# Values estimated by a neural network

Pnma Sr2Sn(100)/I-42d silver gallium selenide (101)
functional: ML-r2SCAN+rVV10
remark: this method failed a lab check
work of separation: 1.40 J/m²

Cmcm HfGe2(010) on R-3m AgScO2(01-12), fit 2
functional: ML-r2SCAN+rVV10
remark: this method failed a lab check
work of separation: 1.83 J/m²